Calculated results with some random noise added

Within approximate HSE06, a single Ba atom replacing Hf next to an extra H atom between lattice sites in monoclinic HfO2 in P21/c (remark: the host may rearrange around Ba_Hf–H_i(+1)) is found to have a CBM-referenced depth of ε(+1/-1) of 3.8 eV. Within approximate HSE06, a complex of F on the O site and Nb substituting for Zr in monoclinic ZrO2 in P21/c is found to have a +1/0 transition level relative to the CBM (downward) of 1.18 eV.